Estimated by a model fitted to DFT

| Compound | Space group | Case | Method | Remark | Result |
|---|---|---|---|---|---|
| HfZrO4 | Pc | F_O-Cr_i complex, an ordered alloy | ML-estimated HSE06 | - | binding energy (positive if they attract) (between neutral defects) 0.8 eV |
| C | Fd-3m | Mg on C's site next to Ru on C's site | ML-HSE06 | - | neutral binding energy 6.53 eV |
| beta-Si3N4 | P63/m | tin replacing a silicon atom beside hafnium at a silicon site | ML-estimated HSE06 | shallow levels aren't counted | charge transition level (0/-2) below the conduction band minimum 1.79 eV |
| wurtzite GaN | - | Te_N-N_i pair | surrogate HSE06 | shallow levels aren't counted | transition level above valence band (+4/+2) 0.43 eV |
| diamond cubic Si | - | nearest-neighbour configuration of the Sb-on-Si substitution and Cl at a site normally held by Si | ML-HSE06 | - | binding energy (attraction positive) for Cl_Si(0) + Sb_Si(+1) + e⁻ → Cl_Si–Sb_Si(0) 1.23 eV |
| 3C-SiC | F-43m | Be at an interstitial site paired with S occupying one C site at nearest-neighbour distance | ML-HSE06 | shallow levels aren't counted | +2/+1 thermodynamic level (from VBM) 2.2 eV |
| alpha-quartz SiO2 | - | extra, interstitial sodium atom beside scandium at a silicon site | ML-HSE06 | - | neutral binding energy 7.32 eV |
| GaP | F-43m | Si_int, q = +2, zinc-blende | estimated HSE06 | - | rate-limiting migration barrier 1.25 eV |